Output of a DFT surrogate.

ML-r²SCAN run on orthorhombic Au2CuGa (#38), Au_Ga + Ga_Au antisite pair, charge: 0 finished: defect formation energy E_form of a closely spaced antisite pair = 0.14 eV
ML-r²SCAN run on trigonal Zr2(CN2)N2 (#164), C_N + N_C antisite pair, charge: 0 finished: defect formation energy E_form of a closely spaced antisite pair = 2.71 eV